compound & space group & theory & sunlight absorbed by an opaque piece [%] \\
\hline
K3Au4Te4 & Pbam & ML-r²SCAN & 71.4 \\
Sc2MgCSb & P4/mmm & ML-r²SCAN & 57.2 \\
rhombohedral CaNi3 & R-3m, no. 166 & ML-r²SCAN & 37.1 \\
orthorhombic Mg2Rh4In3 & Cmce, no. 64 & ML-r²SCAN & 40.2 \\